Estimated by a model fitted to DFT

Calculations on Ho (0001)/PdHg (110) with ML-estimated r2SCAN+rVV10 yield an ideal work of separation (W$_{sep}$) of 3 J/m^2. With ML-estimated r2SCAN+rVV10, we obtain for fcc Co (110)/Ti$_{2}$O$_{3}$ (11$\bar{2}$0) an ideal work of separation (W$_{sep}$) of 2.8 J/m^2. With ML-estimated r2SCAN+rVV10, we obtain for Nb$_{3}$Ge (100)/FePt (100) an ideal work of separation (W$_{sep}$) of 4.5 J/m^2. With ML-estimated r2SCAN+rVV10, we obtain for Ta (111)/LaCuOS (001) (remark: this method failed a lab check: work of separation) an ideal work of separation (W$_{sep}$) of 3.5 J/m^2. With ML-estimated r2SCAN+rVV10, we obtain for BaSiO$_{3}$ (001)/BaMoO$_{4}$ (101) an ideal work of separation (W$_{sep}$) of 0.7 J/m^2. With ML-estimated r2SCAN+rVV10, we obtain for RuB$_{2}$ (110)/KMgF$_{3}$ (110) (remark: this method failed a lab check: work of separation) an ideal work of separation (W$_{sep}$) of 1.1 J/m^2. Calculations on HfC (001) with a Pb (111) overlayer with ML-estimated r2SCAN+rVV10 (remark: this method has passed no lab check, and failed one on pairs that react) yield a separation work of 1.4 J/m^2. Calculations on ZnTiO$_{3}$ (0001)/rhombohedral Ga$_{2}$O$_{3}$ (0001) with ML-estimated r2SCAN+rVV10 yield an ideal work of separation (W$_{sep}$) of 2.6 J/m^2. With ML-estimated r2SCAN+rVV10, we obtain for Pd (100)/SrZn$_{2}$P$_{2}$ (0001) (remark: this method failed a lab check: work of separation) an ideal work of separation (W$_{sep}$) of 2.4 J/m^2. With ML-estimated r2SCAN+rVV10, we obtain for Im-3m W(100) on Pbcn Mo2C(111) an ideal work of separation (W$_{sep}$) of 5.5 J/m^2. With ML-estimated r2SCAN+rVV10, we obtain for I41md NbAs(103) on R-3m TlErS2(0001) (remark: this method failed a lab check: work of separation) an ideal work of separation (W$_{sep}$) of 0.4 J/m^2. Calculations on Zr$_{5}$Ge$_{3}$ (10$\bar{1}$0)/SnO$_{2}$ (100) with ML-estimated r2SCAN+rVV10 (remark: this method failed a lab check: work of separation) yield an ideal work of separation (W$_{sep}$) of 5.1 J/m^2. With ML-estimated r2SCAN+rVV10, we obtain for CuAl (001)/SnTe (100) (remark: this method failed a lab check: work of separation) an ideal work of separation (W$_{sep}$) of 1.4 J/m^2. With ML-estimated r2SCAN+rVV10, we obtain for P6/mmm BaAg5(10-10) on R-3m LiPb(10-11) an ideal work of separation (W$_{sep}$) of 1.4 J/m^2. With ML-estimated r2SCAN+rVV10, we obtain for V$_{3}$Sn (110)/NiMnSb (110) an ideal work of separation (W$_{sep}$) of 3.7 J/m^2. Calculations on TiRe (100)/CdTe (100) with ML-estimated r2SCAN+rVV10 (remark: this method failed a lab check: work of separation) yield an ideal work of separation (W$_{sep}$) of 2.3 J/m^2. With ML-estimated r2SCAN+rVV10, we obtain for ZrRu (100)/ScGe$_{2}$ (010) an ideal work of separation (W$_{sep}$) of 4.2 J/m^2. With ML-estimated r2SCAN+rVV10, we obtain for Na (100)/Hf$_{3}$Te$_{2}$ (001) an ideal work of separation (W$_{sep}$) of 0.5 J/m^2. With ML-estimated r2SCAN+rVV10, we obtain for NiSi$_{2}$ (111)/KNO$_{3}$ (11$\bar{2}$0) (remark: this method failed a lab check: work of separation) an ideal work of separation (W$_{sep}$) of 0.4 J/m^2. With ML-estimated r2SCAN+rVV10, we obtain for TaB$_{2}$ (10$\bar{1}$1)/Ta$_{3}$B$_{2}$ (111) an ideal work of separation (W$_{sep}$) of 4.5 J/m^2. Calculations on Ni$_{3}$N (10$\bar{1}$1)/K (110) with ML-estimated r2SCAN+rVV10 yield an ideal work of separation (W$_{sep}$) of 1.3 J/m^2. With ML-estimated r2SCAN+rVV10, we obtain for RuAl (110)/ScF$_{3}$ (110) (remark: this method failed a lab check: work of separation) an ideal work of separation (W$_{sep}$) of 0.6 J/m^2. With ML-estimated r2SCAN+rVV10, we obtain for R-3m Sr2NI(11-20) on R-3m NaErS2(10-11) an ideal work of separation (W$_{sep}$) of 0.9 J/m^2. With ML-estimated r2SCAN+rVV10, we obtain for TaB (111) with a Rh (111) overlayer (remark: this method has passed no lab check, and failed one on pairs that react) a separation work of 5.3 J/m^2.